Machine-learning estimates, not calculations

Pm-3n Nb3Sn(111) on P63/mmc GaS(0001)
functional: estimated r²SCAN+rVV10
remark: this method failed a lab check: work of separation
ideal work of separation: 0.91 J/m^2

CdI2-type PdTe₂(0001) covered by orthorhombic PdGe(111)
functional: estimated r²SCAN+rVV10
ideal work of separation: 1.32 J/m^2

orthorhombic LaInO₃(100) covered by cubic C(100)
functional: estimated r²SCAN+rVV10
ideal work of separation: 2.25 J/m^2

rhombohedral GeSb₂Te₄(0001) covered by B1 TbTe(100)
functional: estimated r²SCAN+rVV10
remark: this method failed a lab check: work of separation
ideal work of separation: 0.71 J/m^2

Cu3Au-type HfIr₃(110) covered by CaF2-type NiSi₂(110)
functional: estimated r²SCAN+rVV10
ideal work of separation: 5.03 J/m^2

I4/mmm VNi3(112) on P63/mmc MoS2(0001)
functional: estimated r²SCAN+rVV10
remark: this method failed a lab check: work of separation
ideal work of separation: 1.43 J/m^2

P6/mmm YGa2(11-20) on Pnma TaVO5(010)
functional: estimated r²SCAN+rVV10
remark: this method failed a lab check: work of separation
ideal work of separation: 1.51 J/m^2

cubic CdSe(110) covered by cubic FeRh(100)
functional: estimated r²SCAN+rVV10
remark: this method failed a lab check: work of separation
ideal work of separation: 1.75 J/m^2

cubic BeS(110) covered by rhombohedral Bi(011̄2)
functional: estimated r²SCAN+rVV10
remark: this method failed a lab check: work of separation
ideal work of separation: 0.25 J/m^2

hexagonal WSe₂(0001) covered by tetragonal NbP(103)
functional: estimated r²SCAN+rVV10
remark: this method failed a lab check: work of separation
ideal work of separation: 0.39 J/m^2

bcc Cr(100) covered by rhombohedral Bi₄Se₃(0001)
functional: estimated r²SCAN+rVV10
ideal work of separation: 2.19 J/m^2

orthorhombic Ni₃B(011) covered by tetragonal Hf₃Te₂(001)
functional: estimated r²SCAN+rVV10
ideal work of separation: 1.43 J/m^2

hexagonal Nb₃Se₄(101̄0) covered by cubic Ta₃Al₂C(110)
functional: estimated r²SCAN+rVV10
ideal work of separation: 2.34 J/m^2

hexagonal Ba₄Ta₂O₉(0001) covered by hexagonal TaB₂(0001)
functional: estimated r²SCAN+rVV10
remark: this method failed a lab check: work of separation
ideal work of separation: 0.69 J/m^2

Ba(110)/Sn-terminated SrSnO₃(010) (orthorhombic perovskite structure)
functional: estimated r²SCAN+rVV10
remark: this method failed a lab check: a work of adhesion's change between two substrates
ideal work of separation: 2.82 J/m^2

tetragonal MgF₂(100) covered by hexagonal NaO(101̄0)
functional: estimated r²SCAN+rVV10
ideal work of separation: 0.92 J/m^2

orthorhombic NbB(001) covered by hexagonal Dy(0001)
functional: estimated r²SCAN+rVV10
ideal work of separation: 3.6 J/m^2

P21/c La2SiO5(010) on C2/c Nb2O5(001)
functional: estimated r²SCAN+rVV10
ideal work of separation: 1.46 J/m^2

orthorhombic AuSn₄(001) covered by tetragonal Ti₅Si₄(100)
functional: estimated r²SCAN+rVV10
ideal work of separation: 2.1 J/m^2

Fm-3m Al(111) on I-42d CuGaS2(101)
functional: estimated r²SCAN+rVV10
remark: this method failed a lab check: work of separation
ideal work of separation: 0.94 J/m^2

rhombohedral CaSnF₆(011̄2) covered by hexagonal Ru(0001)
functional: estimated r²SCAN+rVV10
remark: this method failed a lab check: work of separation
ideal work of separation: 0.58 J/m^2

cubic LaH₂(111) covered by cubic Laves phase NdMg₂(111)
functional: estimated r²SCAN+rVV10
ideal work of separation: 1.29 J/m^2

tetragonal Rb₂CaH₄(001) covered by tetragonal TaRu(111)
functional: estimated r²SCAN+rVV10
remark: this method failed a lab check: work of separation
ideal work of separation: 0.95 J/m^2

MgCu2-type YPt₂(110) covered by cubic HfRu(110)
functional: estimated r²SCAN+rVV10
ideal work of separation: 3.57 J/m^2

t-HfO₂(101) covered by cementite-type Cr₃C(001)
functional: estimated r²SCAN+rVV10
remark: this method failed a lab check: work of separation
ideal work of separation: 2.59 J/m^2

body-centered cubic Ta(110) covered by cubic ZrC(100)
functional: estimated r²SCAN+rVV10
ideal work of separation: 3.6 J/m^2

413 MAX phase AlTi₄N₃(0001) covered by rhombohedral As(0001)
functional: estimated r²SCAN+rVV10
ideal work of separation: 2.89 J/m^2

tetragonal PbTiO₃(100) covered by orthorhombic Sr₃P₄(110)
functional: estimated r²SCAN+rVV10
ideal work of separation: 1.23 J/m^2

orthorhombic LaAsTe(001) covered by face-centered cubic Ac(110)
functional: estimated r²SCAN+rVV10
remark: this method failed a lab check: work of separation
ideal work of separation: 1.48 J/m^2

rhombohedral KHoS₂(0001) covered by orthorhombic Fe₃Al₂Si₄(001)
functional: estimated r²SCAN+rVV10
remark: this method failed a lab check: work of separation
ideal work of separation: 0.36 J/m^2

hexagonal MoP(101̄0) covered by orthorhombic Zr₃AlN(021)
functional: estimated r²SCAN+rVV10
ideal work of separation: 3.93 J/m^2

tetragonal TlInSe₂(110) covered by orthorhombic Ti₆Ge₅(010)
functional: estimated r²SCAN+rVV10
remark: this method failed a lab check: work of separation
ideal work of separation: 1.56 J/m^2